Wherever a method is named below, the value is a machine-learned estimate of what it would give, not a calculation or measurement. Some random noise has been added.

At the estimated r2SCAN level, the relaxed work of separation (cost per unit area of detaching the film, with the impurity on the more favourable face) for In(101) on Al-ended γ-LiAlO2-type LiAlO2(101) with N at 4.8 atoms per nm² where the two meet (remark: not checked against measurements) is 1.8 J/m².
Property: relaxed separation work (lower of the values for leaving the impurity on the film or on the substrate); system: Ni(001) in contact with Ta-ended TaN(0001) (ε-TaN structure) across an interface containing 4.3 atoms/nm² of P (remark: not checked against measurements); estimated r2SCAN value: about 4.88 J/m2.
Evaluating the relaxed separation work (lower of the values for leaving the impurity on the film or on the substrate) for Rh(001) on polar orthorhombic hafnia-type ZrO2(100) with 7.8 atoms/nm² of H between them (remark: not checked against measurements) with estimated r2SCAN gives 0.6 J/m2.
Estimated r2SCAN+rVV10 work of separation after relaxation for NiAl(110) deposited over 4.5 Mg atoms per square nanometre on WSi-ended W5Si3(110) (W5Si3 structure) (remark: this method has passed no lab check, and failed one on pairs that react): 1.92 J/m2.
Question: For CuPd(110) on anti-anatase-type Mo2N(001) with 11.1 atoms/nm² of Al between them (remark: not checked against measurements), what is the relaxed work of separation (impurity left on the energetically preferred surface) in estimated r2SCAN? Answer: about 3.1 J/m².
Our estimated r2SCAN estimate of the relaxed separation energy per unit area for rock salt-type TiC(001) coated with Ag(001), with Mn at an areal density of 12.1 nm^-2 at the boundary (remark: not checked against measurements) is 2.3 J/m2.
For a layer of Nb(110) on a substrate of Ti2N(111) (anti-rutile structure) with F impurities at 1.2e15 cm⁻² sandwiched between them (remark: not checked against measurements), the film-substrate work of separation (including relaxation, with the impurity remaining on the surface where it is more stable) expected from estimated r2SCAN is 0.9 J/m².
The entry for a layer of Cu(111) on a substrate of pseudobrookite-type Ta3N5(011) with C at a dose of 1.3e15 cm^-2 sandwiched between them (remark: not checked against measurements) records the estimated r2SCAN interfacial work of separation as 0.68 J/m².
Note that the estimated r2SCAN+rVV10 work of separation (relaxed separated slabs minus the joined interface, per unit area, with the impurity on its preferred side) for the RuAl(110)/orthorhombic perovskite-type YAlO3(100) interface after the addition of 5.3e14 atoms/cm² of S (remark: this method failed a lab check: a work of adhesion's change between two substrates) is about 0.7 J/m2.
The work of separation that estimated r2SCAN assigns to V(110) on paratellurite-type TeO2(101) with 10.4 atoms of Mg per square nanometre trapped beneath the film (remark: not checked against measurements) is 2.3 J/m².
With estimated r2SCAN+rVV10, the relaxed work of separation for LaScO3(100) (orthorhombic perovskite structure) covered first with B at 10.9 atoms per nm² and then with W(110) (remark: this method failed a lab check: a work of adhesion's change between two substrates) is 2.0 J/m2.
As for the Ag(111)/Zr-ended aluminium diboride-type ZrB2(0001) interface with Cl at a coverage of 0.44 ML (remark: this method has passed no lab check, and failed one on pairs that react), the film-substrate work of separation (including relaxation, with the impurity remaining on the surface where it is more stable) with estimated r2SCAN+rVV10 comes out at 0.87 J/m².
Turning to the interface between Rh(111) and LaScO3(001) (orthorhombic perovskite structure) containing Ti at an areal density of 10.7 nm^-2 (remark: this method failed a lab check: a work of adhesion's change between two substrates), the estimated r2SCAN+rVV10 relaxed work of adhesion amounts to 2.68 J/m2.
